At the ML-r²SCAN+rVV10 level, PdSnSe3 [C2/m] shows an elastic modulus of 32.6 GPa.

At the ML-GGA-PBEsol level, PaCr12N3O16 [Cmcm, no. 63] shows an elastic modulus of 278 GPa.

At the ML-r2SCAN meta-GGA level, Co13Ge3 [Im-3m] shows an elastic modulus of 209 GPa.

At the ML-r2SCAN meta-GGA level, ScAu4 intermetallic [I4/m, no. 87] shows an elastic modulus of 120 GPa.

At the ML-r2SCAN meta-GGA level, Hf4CuIn intermetallic [P4/mmm, no. 123] shows an elastic modulus of 145 GPa.

At the ML-r2SCAN meta-GGA level, Cs2NiF4 [I4/mmm] shows an elastic modulus of 43.7 GPa.

According to ML-r2SCAN meta-GGA, Y3Ga2Ge4 [C2/m] has an elastic modulus of 95 GPa.

At the ML-r2SCAN meta-GGA level, vanadium nickel boride (V2Ni3B2) [Cmmm, no. 65] shows an elastic modulus of 335 GPa.